Surrogate-model predictions

Compound & System & Method & Migration barrier [eV] \\
\hline
polar orthorhombic hafnium dioxide & Yᵢ diffusion, singly positive & ML-predicted r2SCAN meta-GGA & 2.23 \\